Learned estimates of DFT results for materials that may not exist (not calculations):

compound  symmetry  functional  mean linear thermal expansion at 300 K [ppm/K]
triclinic SrY2PdO5  P1  ML-r²SCAN  10